Surrogate-model predictions for known or invented materials

triclinic Cd2Fe4Br9F3 in P1, temperature: 300 K
functional: ML-r²SCAN+U
lattice thermal conductivity (c): 0.80 W/(m K)

La2NiGa10 in I4/mmm
functional: ML-DFT (r2SCAN)
remark: probably metallic, and in good metals electrons carry most of the heat
minimum lattice thermal conductivity: 0.733 W/(m K)